Compound  Symmetry  System  Theory  Remark  Result
amorphous 62.9Bi2O3-27.6Al2O3-9.5ZnO (mol%)  -  -  ML-DFT-r2SCAN  a learned potential made the glass  static dielectric constant 20.2
amorphous Ga4La6Te90  -  -  an ML model of a learned potential  -  density 5.80 g/cm³
Na2Au3Bi5  Cmc21  (001) surface  ML-r2SCAN+rVV10  -  surface energy 0.49 J/m2
amorphous 47.4HfO2-37MgO-15.6Al2O3 (mol%)  -  -  ML-DFT-r2SCAN  a learned potential made the glass  static dielectric constant 13.9
Se5GaO4  P21/c  -  ML-DFT-r2SCAN  -  estimated band gap 0.55 eV
Zr5GeSb3  P6_3/mcm  neutral Zr-site vacancy, Zr-rich  ML-DFT-r2SCAN  -  formation energy 1.55 eV
BaReOsSi2  R-3  -  ML-DFT-r2SCAN  -  formation energy -0.35 eV/atom
amorphous 43.5Ga2O3-38.7SiO2-17.7Al2O3 (mol%)  -  -  ML-r2SCAN+rVV10  a learned potential made the glass  density 3.94 g/cm³
RuAl(110) [Pm-3m]/Li2PdO2(011) [Immm]  -  -  ML-r2SCAN+rVV10 with HSE06 band edges  this method failed a lab check  electron barrier 1.14 eV
NbNi3/InGaP2(001) stack  -  -  ML-r2SCAN with HSE06 band edges  this method failed a lab check  electron barrier 0.83 eV
In0.75Ga0.25As0.1875P0.8125/InP0.625As0.375 interface, pseudomorphic on InP(110)  -  -  ML-HSE06 + spin-orbit coupling  this method failed a lab check  hole barrier from the first layer into the second -0.13 eV
(112) Hf2GeIn surface  C2/m  -  ML-DFT-r2SCAN  -  surface energy 1.33 J/m2
TaPd2/InP(001) stack  -  -  ML-r2SCAN with HSE06 band edges  this method failed a lab check  electron barrier 0.39 eV
Mg2Cd3TeS4  I-4m2  In on Cd's site  ML-DFT-HSE06  further charges may be stable  transition level above valence band (+1/0) 1.69 eV
AlSb0.125As0.875/AlSb0.0625As0.9375 interface, pseudomorphic on In0.9375Ga0.0625P(001)  -  -  ML-HSE06 + spin-orbit coupling  this method failed a lab check  hole barrier from the first layer into the second 0.06 eV
Ba2ZnZrO5  Cmc21  -  ML-DFT-r2SCAN  -  electronic permittivity 4.11
(111) TbZn2Ga2 surface  I4/mmm  -  ML-DFT-r2SCAN  -  work function 4.07 eV
amorphous 58.7In2O3-36.5SiO2-4.8GeO2 (mol%)  -  -  ML-r2SCAN+rVV10  a learned potential made the glass  formation energy -2.08 eV/atom
TlSnMoO6  P42nm  -  ML-r2SCAN+U  -  shear modulus 76 GPa
Ca8Ir2Ga  C2/m  -  ML-DFT-HSE06  -  estimated band gap 0.00 eV
amorphous As42Sr7Se31Te20  -  -  ML-r2SCAN with HSE06's shift  a learned potential made the glass; this method failed a lab check  estimated Tauc gap 1.14 eV
K2SrV2O7  P2  -  ML-DFT-r2SCAN  -  hole mass 7.9 m_e
Hf3ZrO8  P-1  W dopant on a Hf site, at the allowed chemical potentials that minimize its formation energy  ML-r2SCAN with HSE06 band edges  further charges may be stable  formation energy with Fermi level in mid gap 0.49 eV
K4Ba9Sr9Ni2As16Se6  P-1  -  ML-DFT-HSE06  -  electronic permittivity 6.72